Learned estimates of DFT results for possibly hypothetical materials:

Within ML-HSE06 with spin-orbit coupling where it matters, averaged at 300 K, over all directions, Al1 S5 Sc1 Zn2 (R3m) is found to have a HSE06 mean hole effective mass m_h* of 0.89 m0. A vanadium atom occupying a germanium lattice site in As2 Ge1 Zn1 (I-42d) was studied in ML-r2SCAN with HSE06 band edges (remark: further charges may be stable), where its transition level ε(+/0) measured from the VBM equals 0.01 eV. Within ML-HSEsol, Al1 As1 Ge1 (P3m1) is found to have a ΔE_f of -0.34 eV/atom. Within ML-r2SCAN+rVV10, 1L-h-BN on a TaS2 electrode is found to have an ideal work of separation (unrelaxed) of 0.28 J m-2.